Predictions of a model fitted to DFT for known or invented materials.

With ML-r2SCAN, we obtain for ScNi on top of 4H-SiC (000-1) an energy per unit interface area of 1.08 J m⁻².
Calculations on Au5Sn on top of zinc selenide (001) with ML-r2SCAN yield an energy per unit interface area of 0.40 J m⁻².